{"formula": "a-Sn0.7La0.3O1.85 deposited on InGaAs2", "xc": "ML-r²SCAN with hybrid band edges", "remark": "a learned potential made the glass; this method failed a lab check", "electron tunneling barrier [eV]": 0.45}
{"formula": "a-LaO0.91N0.39 deposited on 3C-SiC", "xc": "ML-r²SCAN with hybrid band edges", "remark": "a learned potential made the glass; this method failed a lab check", "electron tunneling barrier [eV]": 1.21}
{"formula": "amorphous PTaO5 on monolayer WSe2", "xc": "ML-r²SCAN with hybrid band edges", "remark": "a learned potential made the glass; this method failed a lab check", "electron tunneling barrier [eV]": 0.18}
{"formula": "a-Hf2Dy2O7 deposited on 4H-SiC", "xc": "ML-r²SCAN with hybrid band edges", "remark": "a learned potential made the glass; this method failed a lab check; 4f levels left out", "electron tunneling barrier [eV]": 0.44}
{"formula": "a-Ta0.8Si0.2O2.4 deposited on GaN", "xc": "ML-r²SCAN with hybrid band edges", "remark": "a learned potential made the glass; this method failed a lab check", "electron tunneling barrier [eV]": 1.43}
{"formula": "amorphous Y0.9La0.1O1.5 on InGaAs2", "xc": "ML-r²SCAN with hybrid band edges", "remark": "a learned potential made the glass; this method failed a lab check", "electron tunneling barrier [eV]": 2.55}
{"formula": "a-ZrO deposited on monolayer WSe2", "xc": "ML-r²SCAN with hybrid band edges", "remark": "a learned potential made the glass; this method failed a lab check", "electron tunneling barrier [eV]": 1.45}
{"formula": "a-Hf0.9Ca0.1O1.63N0.18 deposited on 4H-SiC", "xc": "ML-r²SCAN with hybrid band edges", "remark": "a learned potential made the glass; this method failed a lab check", "electron tunneling barrier [eV]": 0.62}